Neural-network predictions for possibly hypothetical materials.

Calculations on Mg4Zn2Se3S3 (space group I-42m) with ML-r2SCAN yield a bulk modulus of 59 GPa. Calculations on the (110) Ca3WO6 surface (space group C2/m) with ML-r2SCAN yield a surface energy of 1.03 J/m2. With ML-r²SCAN+rVV10, we obtain for amorphous As42Sb20In11S27 (remark: a learned potential made the glass) a Young's modulus of 33.6 GPa. Calculations on a copper substitutional on magnesium in enstatite (MgSiO3) (at the chemical potential limit most favorable to the defect) with ML-r²SCAN with HSE06 band edges (remark: further charges may be stable) yield a formation energy with Fermi level in mid gap of 0.41 eV. With ML-r²SCAN+rVV10, we obtain for ScSbSe3 (space group R3m) a static permittivity of 42.1. Calculations on BaNbO3(111) [Pm-3m]/SrZrO3(101) [Pnma] with ML-r²SCAN+rVV10 (remark: this method failed a lab check) yield a work of separation of 2.55 J/m². With ML-r²SCAN+rVV10 with HSE06 band edges, we obtain for the CaI2(0001) [P-3m1]/BiVO4(110) [C2/c] interface a valence offset (film less substrate) of -0.19 eV. Calculations on the PbTe(111) [Fm-3m]/SrF2(111) [Fm-3m] interface, coincidence cell 3 with ML-r²SCAN+rVV10 with HSE06 band edges yield a valence offset (film less substrate) of 5.27 eV. Calculations on CoAl(110) on Si3N4(10−10) (β-silicon nitride structure) with ML-r²SCAN+rVV10 (remark: this method failed a lab check) yield a work of separation of 2.43 J/m². Calculations on MgTa3Ti3Sb6As (space group R-3m) with ML-HSE06 yield an estimated band gap of 0.00 eV. With ML-r²SCAN+rVV10, we obtain for the Ti2CCl2–single-layer MoS2 interface a unrelaxed work of separation of 0.30 J/m². Calculations on Mg2Zr4Ti7As8S12 (space group P-3m1) with ML-r2SCAN yield a shear modulus of 27.2 GPa. Calculations on RbHf7N8 (space group P-3m1) with ML-r2SCAN yield an estimated band gap of 0.00 eV. Calculations on a neutral missing titanium atom in Ti5VFe21Au (space group P-3m1) (titanium chemical potential at its upper limit) with ML-r2SCAN yield a defect formation energy of 2.85 eV. Calculations on the W(110)–single-layer ZrS3 interface with ML-r²SCAN+rVV10 yield a unrelaxed work of separation of 4.91 J/m². With ML-r2SCAN, we obtain for Ti5In3HgB11 (space group Pmmm) a bulk modulus of 141 GPa. Calculations on a dilute Sn impurity in Hf (space group P63/mmc) with ML-r2SCAN yield a heat of solution from its element of -0.83 eV. With ML-r²SCAN+rVV10, we obtain for Rb2UGeTe4 (space group P2/m) a mean electron mass of 5.7 m_e. With ML-r2SCAN, we obtain for the (100) surface of Ba4Ce2O7 (space group Cmce) an ionization energy of 1.68 eV. Calculations on Rb3SbO3 (space group P213) with ML-HSE06 yield an electronic permittivity of 2.83. With ML-r²SCAN+rVV10, we obtain for CaH2As2O7 (space group C2/c) a shear modulus of 26.9 GPa. Calculations on ordered NiGa0.8Al0.2 (space group P4/mmm) with ML-r2SCAN yield a plasma frequency of 6.80 eV. Calculations on InRhO3 (space group R3c) with ML-HSE06 yield an estimated band gap of 2.48 eV. With ML-r²SCAN+rVV10, we obtain for monolayer TiS3 on VSe2 a unrelaxed work of separation of 0.31 J/m².